Within ML-DFT (r2SCAN), La4Si3SnIr4N4 [P4/nmm] is found to have a plasma frequency of 3.04 eV.

Within ML-DFT (r2SCAN), In2AuSc [P4/mmm] is found to have a plasma frequency of 5.67 eV.